Properties predicted by machine learning for known or invented materials (not first-principles results):

| Compound | Symmetry | System | Theory | Remark | Charge-state transition level (0/-1) referenced to the VBM [eV] |
|---|---|---|---|---|---|
| Ba2SnGeAs4 | I-4, tetragonal | vanadium dopant on a tin site | ML-r2SCAN with HSE06 band edges | further charges may be stable | 0.4 |
| Lu3V4PO17 | I41/a, tetragonal | platinum dopant on a vanadium site | ML-r2SCAN with HSE06 band edges | further charges may be stable | 2.5 |
| ordered GaAs0.25P0.75 | P-43m, cubic | magnesium dopant on a gallium site | ML-HSE06 hybrid DFT | further charges may be stable | 0.0 |
| SrAu2SnSe4 | I222, orthorhombic | aluminum dopant on a tin site | ML-r2SCAN+rVV10 with HSE06 band edges | further charges may be stable | 0.0 |
| RbCu2PSe4 | P3121, trigonal | rubidium vacancy | ML-DD-RSH-CAM | further charges may be stable | 0.2 |
| SbAsRuRhSeS | P-1, triclinic | fluorine dopant on a selenium site | ML-r2SCAN with HSE06 band edges | further charges may be stable | 0.6 |
| ordered Sn0.75Ge0.25O2 | Immm, orthorhombic | tin vacancy | ML-r2SCAN with HSE06 band edges | further charges may be stable | 1.9 |
| cadmium gallium sulfide (CdGa2S4) | Fd-3m, cubic | cadmium-on-gallium antisite defect | ML-HSE06 hybrid DFT | further charges may be stable | 0.4 |